# Output of a DFT surrogate for possibly hypothetical materials (not calculations)

Q: What does ML-r²SCAN+rVV10 give for Sn2Cd3Mg3CaSe9 (space group P21/m, monoclinic)?
A: The E_f is -1.05 eV per atom.